A fitted model's guesses for materials that may not exist (not calculations):

Task: estimate the ML-DFT-r2SCAN result for Ag4 Al1 (space group I4/m, no. 87).
Answer: elastic constant C12 92 GPa

Q: What does ML-r2SCAN+rVV10 give for C1 I4 In1 N5 (space group Cc, no. 9)?
A: The energy distance from the lowest conduction band to the next is 0.04 eV.

Q: What does ML-r2SCAN+rVV10 shifted to the HSE06 gap give for C28H34Cl4Ga2N4O2 (space group P1, no. 1)?
A: The photon energy at which the direct absorption coefficient reaches 10 μm⁻¹ is 3.98 eV.

Task: estimate the ML-DFT-r2SCAN result for CaBiSn(PO4)3 (space group R3c).
Answer: rate of change of the band gap with pressure 66 meV/GPa